# A fitted model's guesses for real and hypothetical materials (not calculations)

ML-DD-RSH-CAM run on Ba₂Sn [Pnma, #62], N replacing Sn (remark: further charges may be stable) finished: donor level (0/1+) below E_c = 0.06 eV
ML-HSE06 run on monoclinic SrAl₂O₄, O interstitial (remark: further charges may be stable) finished: donor level (0/1+) below E_c = 5.41 eV
ML-r2SCAN+rVV10 with HSE06 band edges run on Sr₆Sb₂AsP [P2₁/c, #14], Sb vacancy (remark: further charges may be stable) finished: donor level (0/1+) below E_c = 0.05 eV
ML-DD-RSH-CAM run on SrAl₂As₂O₇ [R32, #155], Te replacing As (remark: further charges may be stable) finished: donor level (0/1+) below E_c = 2.39 eV
ML-r2SCAN with HSE06 band edges run on YPdBi [F4̄3m, #216], Bi vacancy (remark: further charges may be stable) finished: donor level (0/1+) below E_c = 0.08 eV
ML-HSE06 run on Ta₃Bi₂As₃O₁₈ [I4̄2m, #121], F replacing O (remark: further charges may be stable) finished: donor level (0/1+) below E_c = 1.42 eV
ML-DD-RSH-CAM run on BaGe(PO4)2 [C2/m], interstitial O (remark: further charges may be stable) finished: donor level (0/1+) below E_c = 5.65 eV
ML-r2SCAN with HSE06 band edges run on Zn2OS [I-42d], Cl on S's site (remark: further charges may be stable) finished: donor level (0/1+) below E_c = 0.02 eV
ML-r2SCAN with HSE06 band edges run on MgLu₂O₄ [Imma, #74], Fe replacing Mg (remark: further charges may be stable) finished: donor level (0/1+) below E_c = 2.28 eV
ML-HSE06 run on Mg6TiO8 [Fm-3m], interstitial H (remark: further charges may be stable) finished: donor level (0/1+) below E_c = 1.23 eV
ML-r2SCAN+rVV10 with HSE06 band edges run on AgCuCdSiTe₄ [I4̄, #82], Sr replacing Ag (remark: further charges may be stable) finished: donor level (0/1+) below E_c = 0.01 eV
ML-HSE06 run on GeAs₄Se₈ [F4̄3m, #216], Li interstitial (remark: further charges may be stable) finished: donor level (0/1+) below E_c = 0.00 eV